Estimated by a model fitted to DFT

## α-aluminum(III) oxide (space group R$\bar{3}$c), Cu–N defect pair ($\mathrm{Cu_{i}}$–$\mathrm{N_{i}}$)
estimated HSE06 hybrid DFT results
binding energy of the complex (neutral defects, > 0 is attractive): 5.12 eV

## monoclinic zirconium(IV) oxide (space group P2$_{1}$/c), Mn–S defect pair ($\mathrm{Mn_{Zr}}$–$\mathrm{S_{O}}$)
ML-estimated HSE06 hybrid DFT results
remark: shallow levels aren't counted
ε(+3/+2) − E$_{v}$: 1.6 eV

## β-carborundum, Mg–Te defect pair ($\mathrm{Mg_{C}}$–$\mathrm{Te_{Si}}$)
surrogate HSE06 hybrid DFT results
binding energy of the complex ($\mathrm{Mg_{C}}^{-2}$ + $\mathrm{Te_{Si}}^{+2}$ → ($\mathrm{Mg_{C}}$-$\mathrm{Te_{Si}}$)$^{0}$, > 0 is attractive): 2.73 eV

## rutile GeO2 (space group P42/mnm), C on Ge's site next to Li on Ge's site
ML-estimated HSE06 hybrid DFT results
binding energy of the complex ($\mathrm{C_{Ge}}^{0}$ + $\mathrm{Li_{Ge}}^{0}$ → ($\mathrm{C_{Ge}}$-$\mathrm{Li_{Ge}}$)$^{0}$, > 0 is attractive): 1.39 eV

## ordered Hf$_{0.5}$Zr$_{0.5}$O$_{2}$ (space group Pc), Li–F defect pair ($\mathrm{Li_{Zr}}$–$\mathrm{F_{i}}$), ordered alloy structure
ML-HSE06 hybrid DFT results
binding energy of the complex ($\mathrm{Li_{Zr}}^{-3}$ + $\mathrm{F_{i}}^{-1}$ → ($\mathrm{Li_{Zr}}$-$\mathrm{F_{i}}$)$^{-4}$, > 0 is attractive): 0.17 eV

## hafnium(IV) oxide (space group P2$_{1}$/c), Cr hopping between interstitial positions, monoclinic, q=+2
ML-estimated HSE06 hybrid DFT results
migration barrier: 3 eV

## hexagonal lanthanum sesquioxide, C–Fe defect pair ($\mathrm{C_{La}}$–$\mathrm{Fe_{i}}$)
ML-estimated HSE06 hybrid DFT results
remark: shallow levels aren't counted
ε(+1/-1) − E$_{v}$: 3.83 eV

## wurtzite gallium mononitride, Ag–Al defect pair ($\mathrm{Ag_{Ga}}$–$\mathrm{Al_{Ga}}$)
surrogate HSE06 hybrid DFT results
binding energy of the complex ($\mathrm{Ag_{Ga}}^{0}$ + $\mathrm{Al_{Ga}}^{0}$ → ($\mathrm{Ag_{Ga}}$-$\mathrm{Al_{Ga}}$)$^{0}$, > 0 is attractive): 0.07 eV

## C-type Sc2O3, complex of a Zr-for-Sc substitution and a Na-for-Sc substitution
ML-predicted HSE06 hybrid DFT results
remark: shallow levels aren't counted
ε(+1/-1) − E$_{v}$: 0.84 eV

## wurtzite AlN (space group P63mc), As on N's site next to a vacancy of Al
ML-predicted HSE06 hybrid DFT results
remark: shallow levels aren't counted
ε(+4/+3) − E$_{v}$: 0.33 eV

## diamond cubic elemental silicon (space group Fd$\bar{3}$m), Au–Li defect pair ($\mathrm{Au_{Si}}$–$\mathrm{Li_{Si}}$)
surrogate HSE06 hybrid DFT results
binding energy of the complex ($\mathrm{Au_{Si}}^{-1}$ + $\mathrm{Li_{Si}}^{-1}$ → ($\mathrm{Au_{Si}}$-$\mathrm{Li_{Si}}$)$^{-2}$, > 0 is attractive): 1.67 eV

## B1 magnesium monoxide, I–Sn defect pair ($\mathrm{I_{O}}$–$\mathrm{Sn_{Mg}}$)
ML-predicted HSE06 hybrid DFT results
remark: shallow levels aren't counted
ε(+1/0) − E$_{v}$: 5.79 eV

## ZB indium monophosphide, In–Co defect pair ($\mathrm{In_{P}}$–$\mathrm{Co_{i}}$)
ML-predicted HSE06 hybrid DFT results
remark: shallow levels aren't counted
ε(+2/+1) − E$_{v}$: 0.2 eV

## zinc-blende GaSb (space group F-43m), Mg on Ga's site next to S on Sb's site
ML-HSE06 hybrid DFT results
binding energy of the complex ($\mathrm{Mg_{Ga}}^{-1}$ + $\mathrm{S_{Sb}}^{+1}$ → ($\mathrm{Mg_{Ga}}$-$\mathrm{S_{Sb}}$)$^{0}$, > 0 is attractive): 0.86 eV

## beta-trisilicon tetranitride, Ga–P defect pair ($\mathrm{Ga_{N}}$–$\mathrm{P_{Si}}$)
ML-predicted HSE06 hybrid DFT results
binding energy of the complex ($\mathrm{Ga_{N}}^{0}$ + $\mathrm{P_{Si}}^{-1}$ → ($\mathrm{Ga_{N}}$-$\mathrm{P_{Si}}$)$^{-1}$, > 0 is attractive): 2.94 eV

## 2H-MoS2 (space group P63/mmc), Ca on Mo's site next to Ti on Mo's site
surrogate HSE06 hybrid DFT results
binding energy of the complex (neutral defects, > 0 is attractive): 0.86 eV

## α-quartz silicon(IV) oxide (space group P3$_{2}$21), As–H defect pair ($\mathrm{As_{O}}$–$\mathrm{H_{i}}$)
ML-predicted HSE06 hybrid DFT results
binding energy of the complex ($\mathrm{As_{O}}^{-1}$ + $\mathrm{H_{i}}^{-1}$ → ($\mathrm{As_{O}}$-$\mathrm{H_{i}}$)$^{-2}$, > 0 is attractive): -0.47 eV

## diindium trioxide (space group Ia$\bar{3}$), W hopping between interstitial positions, bixbyite, q=+4
ML-predicted r2SCAN meta-GGA results
migration barrier: 1.77 eV

## c-boron nitride, Na–Ni defect pair ($\mathrm{Na_{i}}$–$\mathrm{Ni_{i}}$)
ML-estimated HSE06 hybrid DFT results
remark: shallow levels aren't counted
ε(+1/0) − E$_{v}$: 4.38 eV

## CaF2 (space group Fm-3m), P on F's site next to S on F's site
ML-estimated HSE06 hybrid DFT results
binding energy of the complex ($\mathrm{P_{F}}^{+1}$ + $\mathrm{S_{F}}^{0}$ → ($\mathrm{P_{F}}$-$\mathrm{S_{F}}$)$^{+1}$, > 0 is attractive): 3.6 eV

## wurtzite ZnO (space group P63mc), Mo on Zn's site next to Nb on Zn's site
ML-HSE06 hybrid DFT results
binding energy of the complex ($\mathrm{Mo_{Zn}}^{+2}$ + $\mathrm{Nb_{Zn}}^{+2}$ → ($\mathrm{Mo_{Zn}}$-$\mathrm{Nb_{Zn}}$)$^{+4}$, > 0 is attractive): -1.47 eV

## hafnium(IV) silicate (space group I4$_{1}$/amd), As hopping between interstitial positions, zircon-type, q=+1
estimated HSE06 hybrid DFT results
migration barrier: 0.64 eV

## zinc-blende gallium monophosphide, Zn–Li defect pair ($\mathrm{Zn_{Ga}}$–$\mathrm{Li_{i}}$)
ML-estimated HSE06 hybrid DFT results
binding energy of the complex ($\mathrm{Zn_{Ga}}^{-1}$ + $\mathrm{Li_{i}}^{+1}$ → ($\mathrm{Zn_{Ga}}$-$\mathrm{Li_{i}}$)$^{0}$, > 0 is attractive): 0.51 eV

## Ge (space group Fd-3m), P migration by the interstitial mechanism, diamond-cubic, charge -1
ML-predicted r2SCAN meta-GGA results
migration barrier: 0.61 eV